These calculated values have been blurred a little, so none is exact.

The approximate r2SCAN interface segregation energy E$_{seg}$ with respect to bulk Si for Se substituting for Ge or Si at the Si$_{0.5}$Ge$_{0.5}$/Si(110) heterointerface (0.6×10¹⁴ per cm²) (remark: the alloy is an ordered stand-in) is 0.0 eV.
With exchange and correlation described by approximate r2SCAN, the energy of segregation to the interface from within GaAs for Cd incorporated on Ga or In sites at the In$_{0.5}$Ga$_{0.5}$P/GaAs(001) heterojunction interface (0.78×10¹⁴ per cm²) is 0.0 eV.
If you need the interface segregation energy E$_{seg}$ with respect to bulk Si for the Na interstitial at the interface between Ge and the Si(001) substrate (1.69×10¹⁴ per cm²), approximate HSE06 gives -0.21 eV.
Entry for substitutional S on the As site at the In$_{0.5}$Al$_{0.5}$As/In$_{0.5}$Ga$_{0.5}$As(001) interface (0.72×10¹⁴ per cm²): approximate r2SCAN energy of segregation to the interface from within In$_{0.5}$Ga$_{0.5}$As = 0.05 eV.
Turning to substitutional C on Ge or Si sites at the Si/Si$_{0.75}$Ge$_{0.25}$(001) heterointerface (1.66×10¹⁴ per cm²) (remark: the alloy is an ordered stand-in), the approximate HSE06 energy of segregation to the interface from within Si$_{0.75}$Ge$_{0.25}$ amounts to about -0.2 eV.
With exchange and correlation described by approximate HSE06, the energy of segregation to the interface from within GaAs for the fluorine interstitial defect at the interface formed by GaAs on the (110) face of germanium (1.46×10¹⁴ per cm²) is about -0.2 eV.
Entry for the Cu interstitial at the interface between Ge and the Si(001) substrate (1.69×10¹⁴ per cm²) (remark: another sort of site lies lower): approximate r2SCAN interface segregation energy E$_{seg}$ with respect to bulk Ge = about -0.5 eV.
Within the approximate r2SCAN approximation, the energy of segregation to the interface from within In$_{0.5}$Ga$_{0.5}$P for substitutional Ge on the Al, Ga or In site at the In$_{0.5}$Al$_{0.5}$P/In$_{0.5}$Ga$_{0.5}$P(001) heterointerface (1.55×10¹⁴ per cm²) takes the value about -0.02 eV.
The approximate r2SCAN data give the energy of segregation to the interface from within In$_{0.5}$Al$_{0.5}$P for substitutional Bi on the P site at the In$_{0.5}$Al$_{0.5}$P/In$_{0.5}$Ga$_{0.5}$P(001) interface (0.78×10¹⁴ per cm²) as -0.2 eV.
Estimated energy of segregation to the interface from within GaAs for substitutional Te on the As site at the In$_{0.25}$Ga$_{0.75}$As/GaAs(001) interface (1.56×10¹⁴ per cm²) (approximate HSE06): about -0.13 eV.
For reference, the approximate r2SCAN interface segregation energy E$_{seg}$ with respect to bulk Si for In in place of Ge or Si at the interface of Si0.5Ge0.5 on Si(110) (0.6×10¹⁴ per cm²) (remark: the alloy is an ordered stand-in) is -0.15 eV.
The approximate r2SCAN number for the interface segregation energy E$_{seg}$ with respect to bulk Si of the hydrogen interstitial defect at the interface formed by Si$_{0.5}$Ge$_{0.5}$ on the (111) face of silicon (0.65×10¹⁴ per cm²) (remark: the alloy is an ordered stand-in) is about 0.02 eV.
In approximate r2SCAN, the energy of segregation to the interface from within Si$_{0.5}$Ge$_{0.5}$ associated with Si$_{0.5}$Ge$_{0.5}$ on Ge(001) with a substitutional Sn impurity (Ge or Si site) at the interface (0.78×10¹⁴ per cm²) (remark: the alloy is an ordered stand-in) is -0.04 eV.
